Estimated by a model fitted to DFT

{"formula": "I-42d MgGeAs2(001) on P4/nmm SrTiN2(001)", "xc": "ML-estimated r2SCAN+rVV10", "ideal work of separation (W_sep) [J/m²]": 0.6}